Recall that the ML-estimated band gap E_g of Ga0.796In0.204As0.75Sb0.25 is 0.75 eV.
Importantly, the ML-estimated fundamental band gap of Rb2Ge3As2S10 is 2.36 electronvolts.
The ML-estimated band gap of Si0.75Ti0.25O2 is 5.10 eV.
Li1.36Ni0.5925Hg0.1975N datasheet
ML-estimated band gap (typ.): 0.67 electron-volts